ML-r2SCAN+rVV10 with HSE06 band edges predicts that Fm-3m TiN(100) on Fd-3m La2Zr2O7(110) (remark: this method failed a lab check) has an E_c − E_F at the interface of 1.3 eV.